Estimates, from a fitted model

For each compound: ML-estimated band gap [eV]; ML-estimated formation enthalpy [eV/atom]
Zn2H6C6N9Br 5.00 0.05
orthorhombic H1 I3 O13 V2 [Ima2] 2.37 -1.11
Hf2O5 [P21] 5.17 -3.57
Na1.6K0.4Pb3C3O9F2 4.32 -1.76
CsFeS4 1.46 -0.75
K1 O12 P4 Tb1 7.46 -2.79
Cl1 Er3 Eu4 O8 1.91 -3.52
Sb2 Se8 Si1 Sr3 1.35 -1.17
Zn0.85Mn0.15As2 0.91 -0.22
ScTlS1.3Se0.7 1.27 -1.49
Mo3 O10 Sc1 3.26 -2.30
Tl2AgBiBr6 2.09 -0.76
monoclinic Na2 O6 Te1 W1 [P21/c] 3.84 -1.91
cubic InP0.8Sb0.2 [F-43m] 0.91 -0.29
Cu0.85Zn0.15SiO3 3.16 -2.25
Sc1 Te3 Zn1 0.64 -0.94